1. K(110) on Li2O(111) (antifluorite structure): ML-r2SCAN+rVV10 (remark: this method failed a lab check) work of separation (WoS) 0.2 J m-2